Estimated by a model fitted to DFT

According to ML-r2SCAN+rVV10, tetragonal YSi2 (101) grown on PtS (101) (remark: this method failed a lab check: work of separation) has a work of separation of 2.14 J/m².